Machine-learning estimates for known or invented materials (not simulated directly):

| compound | symmetry | case | method | remark | result |
|---|---|---|---|---|---|
| Mg5CaO6 | C2/m | (10-1) surface, from the bulk band edges | ML-HSE | - | ionization potential (IP) 5.6 eV |
| Sc3OsO7 | C2221 | - | ML-HSE | - | predicted Eg 2.3 eV |
| Au₅Sn₄Ga₂In₄Dy₃ | P1, No. 1 | - | ML-r²SCAN | - | shear elastic modulus 29 GPa |
| TiHf₂N₂(111) | P-4, No. 81 | - | ML-r²SCAN | - | surface energy 2.1 J/m^2 |
| cubic BaSnO₃(110) with a B1 LiF(100) overlayer, lattice match 3 | - | - | ML-r²SCAN+rVV10 with HSE06 band edges | - | valence-band offset (LiF minus BaSnO₃) -2.3 eV |
| Fe₆Ga₄BaSi₁₀ | I4/mmm, No. 139 | - | ML-r²SCAN | - | average linear thermal expansion coefficient at 300 K 10 ppm/K |
| CuBiSb₂Se₆ | Pmma, No. 51 | - | ML-r²SCAN | - | ion-clamped dielectric constant (r²SCAN) 16 |
| a-Al₀.₅Si₀.₂₃La₀.₂₂Mg₀.₀₅O₁.₂₉₉N₀.₁₉₄ | - | - | ML-r²SCAN | a learned potential made the glass | energy of formation (E_form) -2.9 eV per atom |
| NbRb₅O₄F₂ | Amm2, No. 38 | - | ML-r²SCAN | - | electron effective mass 0.6 m0 |
| CoAl–Si(110) interface | - | - | ML-r²SCAN | - | interface energy 0.9 J/m^2 |
| AuFe₂I₃(10-1) | P2₁/m, No. 11 | - | ML-r²SCAN+rVV10 | - | surface energy 0.1 J/m^2 |
| Ru₃Co₉Fe₈La₄ | P3, No. 143 | - | ML-r²SCAN | - | bulk elastic modulus 118 GPa |
| amorphous Si70K21P9 oxide | - | - | ML-r²SCAN+rVV10 | a learned potential made the glass | dens. 2.3 g/cm^3 |
| Zn₃MgSe₄ | I-42m, No. 121 | Hᵢ, under the most favorable growth conditions for the defect | ML-r²SCAN with HSE06 band edges | further charges may be stable | formation energy with the Fermi level at midgap 2.0 eV |
| La3Y2Zn10Au15 | Cmcm | - | ML-r²SCAN | - | predicted Eg 0.0 eV |
| Sn₈PdSrBa₆O₂₄ | Pmm2, No. 25 | Li(Sr) | ML-r²SCAN with HSE06 band edges | further charges may be stable | transition level ε(0/−1) measured from the VBM 0.6 eV |